# Estimates from a network trained on simulations for real and hypothetical materials

1. BaPt3Ag2 [P6/mmm], (21-32) surface: ML-DFT (r2SCAN) work function 3.92 eV
2. orthorhombic InCrMg2S4 (100) surface [F222]: ML-DFT (r2SCAN) work function 4.62 eV
3. monoclinic Bi3Au2Sr2 (110) surface [C2/m]: ML-r2SCAN+rVV10 work function 3.61 eV
4. trigonal In2Ti4CN (10-10) surface [P-3m1]: ML-DFT (r2SCAN) work function 3.95 eV
5. Zr6InBi [Amm2], (211) surface: ML-DFT (r2SCAN) work function 3.70 eV
6. tetragonal FeNbTi2 (102) surface [P4_2/mmc]: ML-DFT (r2SCAN) work function 3.78 eV
7. monoclinic ReNiSi2 (201) surface [P2_1]: ML-DFT (r2SCAN) work function 4.90 eV
8. Hf3PtZn2 [P-3m1], (11-20) surface: ML-DFT (r2SCAN) work function 4.22 eV
9. cubic Ti4VS8 (100) surface [F-43m]: ML-DFT (r2SCAN) work function 4.99 eV
10. rhombohedral Cr6SnSe8 (10-11) surface [R-3]: ML-DFT (r2SCAN) work function 4.70 eV
11. orthorhombic Sc3TeO (100) surface [Iba2]: ML-r2SCAN+rVV10 work function 3.21 eV
12. CoIr [I41/amd], (100) surface: ML-DFT (r2SCAN) work function 4.96 eV